- La7Te10 (space group Pmma): ML-r²SCAN K$_{0}$ 49 GPa
- rhombohedral LiYSe$_{2}$ (space group R$\bar{3}$m, no. 166): ML-r2SCAN+rVV10 K$_{0}$ 46 GPa